## amorphous Fe₀.₅₈B₀.₃₅Al₀.₀₇
ML-r2SCAN meta-GGA results
remark: a learned potential made the glass
dens.: 6.59 g/cc